Estimates, from a fitted model

Columns: ML-estimated indentation hardness [GPa]; ML-estimated fusion temperature [K]
Sc0.09Hf2.91GeC2 = 4.90, 2900
C2/m Cu0.05As1.9Te2.75S0.15 = 1.36, 640
Tb12Lu3Sn2Sb3Se29 = 3.18, 1600
Pbcn Al2W3S12 = 2.28, 940
B4Sb2W = 13.2, 1700
Tl3PS3 = 0.498, 640
Ca2GeOs = 4.07, 1600